Rough figures, taken from calculations and perturbed at random.

System: Fe substituting for Al, Ga or In at the In0.5Al0.5As/In0.5Ga0.5As(001) interface (1.44 x 10^14 cm^-2); functional: approximate r2SCAN meta-GGA; energy at the Ga site in bulk In0.5Ga0.5As relative to the main interface site: 0.0 eV.
Property: site energy for P-site substitution in the third atomic plane of In0.5Ga0.5P (referenced to the main interfacial site); system: Bi in place of P at the interface of In0.5Al0.5P on In0.5Ga0.5P(001) (1.55×10¹⁴ per cm²); approximate r2SCAN meta-GGA value: about 0.0 eV.
The approximate HSE06 hybrid DFT prediction for the ΔE vs. main interface site (Ga site, GaAs atomic layer 4) of B substituting for Al or Ga at the Al0.5Ga0.5As/GaAs(001) interface (1.56 x 10^14 cm^-2) is 0.0 eV.
For Si substituting for Ga or In at the In0.5Ga0.5As/InP(001) interface (1.43 x 10^14 cm^-2) (remark: another sort of site lies lower), we find the approximate r2SCAN meta-GGA energy at the Ga site in bulk In0.5Ga0.5As relative to the main interface site to be 0.1 eV.
Next is Te in place of N at the interface of AlN on GaN(0001) (2.85×10¹⁴ per cm²), where approximate r2SCAN meta-GGA puts the energy at the N site in the second atomic layer of GaN relative to the main interface site at about 0.1 eV.
For reference, the approximate HSE06 hybrid DFT site energy for Ga-site substitution in the third atomic plane of GaN (referenced to the main interfacial site) for Be substituting for Al or Ga at the Al0.25Ga0.75N/GaN(0001) interface (2.85 x 10^14 cm^-2) is 0.01 eV.
For substitutional B on Ge or Si sites at the Si0.75Ge0.25/Si(001) interface (1.69 x 10^14 cm^-2) (remark: the alloy is an ordered stand-in), the energy at the Si site in bulk Si0.75Ge0.25 relative to the main interface site expected from approximate r2SCAN meta-GGA is about 0.04 eV.
For reference, the approximate r2SCAN meta-GGA energy at the Ge site in the second atomic layer of Si0.25Ge0.75 relative to the main interface site for Al in place of Ge or Si at the interface of Ge on Si0.25Ge0.75(001) (1.59×10¹⁴ per cm²) (remark: the alloy is an ordered stand-in) is about 0.09 eV.
Within the approximate HSE06 hybrid DFT approximation, the energy at the As site in bulk Al0.25Ga0.75As relative to the main interface site for Te in place of As at the interface of Al0.25Ga0.75As on GaAs(001) (1.56×10¹⁴ per cm²) takes the value 0.1 eV.
The value we adopt for the approximate r2SCAN meta-GGA total energy with the impurity replacing Si in the interior of Si minus that with it at the main interface site of Be_Ge or Be_Si at the interface between Si and the Si0.75Ge0.25(001) substrate (1.66 x 10^14 cm^-2) (remark: the alloy is an ordered stand-in) is about 0.28 eV.
Next is substitutional Te on Ge or Si sites at the Si0.5Ge0.5/Si(110) interface (1.19 x 10^14 cm^-2) (remark: the alloy is an ordered stand-in), where approximate r2SCAN meta-GGA puts the energy at the Ge site in the second atomic layer of Si0.5Ge0.5 relative to the main interface site at about 0.0 eV.
For the ΔE vs. main interface site (N site, GaN atomic layer 4) of As replacing N at the interface between In0.25Ga0.75N and the GaN(0001) substrate (2.85 x 10^14 cm^-2), approximate r2SCAN meta-GGA yields 0.46 eV.
When C substituting for As or P at the In0.5Al0.5As/InP(001) interface (1.43 x 10^14 cm^-2) is treated with approximate HSE06 hybrid DFT, the energy at the P site in bulk InP relative to the main interface site is 0.4 eV.
When Se substituting for As or P at the In0.5Al0.5As/InP(001) interface (1.43 x 10^14 cm^-2) is treated with approximate HSE06 hybrid DFT, the ΔE vs. main interface site (P site, InP atomic layer 4) is about 0.03 eV.
Estimated E(Si site, 6th atomic layer of Si) − E(main interface site) for C in place of Ge or Si at the interface of Si0.5Ge0.5 on Si(001) (1.69×10¹⁴ per cm²) (remark: the alloy is an ordered stand-in) (approximate r2SCAN meta-GGA): 0.04 eV.
Applied to Se replacing As at the interface between Al0.25Ga0.75As and the GaAs(001) substrate (1.56 x 10^14 cm^-2), approximate r2SCAN meta-GGA gives the energy at the As site in bulk Al0.25Ga0.75As relative to the main interface site as about -0.03 eV.
In approximate r2SCAN meta-GGA, the site energy for Ga-site substitution in the third atomic plane of GaAs (referenced to the main interfacial site) associated with Sn substituting for Ga or In at the In0.25Ga0.75As/GaAs(001) interface (1.56 x 10^14 cm^-2) is -0.04 eV.
According to approximate HSE06 hybrid DFT, the substitutional impurity energy in the third atomic plane of silicon, referenced to the principal interface site for Bi in place of Ge or Si at the interface of Ge on Si(111) (1.95×10¹⁴ per cm²) equals about -0.01 eV.
